## bilayer HfTe2
ML-r2SCAN+rVV10 results
remark: this method failed a lab check
work of adhesion: 0.310 J/m^2

## a-Sc-Al-O (cation ratio Sc:Al = 57:43)
ML-r2SCAN results
remark: a learned potential made the glass
static dielectric constant: 15.0

## Zr4RhIr2 [R-3m, #166]
ML-r2SCAN results
bare plasma frequency ω_pl: 4.24 eV

## monoclinic Ga2O3(100) covered by Ni(100)
ML-r2SCAN+rVV10 results
remark: this method failed a lab check
interfacial work of separation: 1.40 J/m^2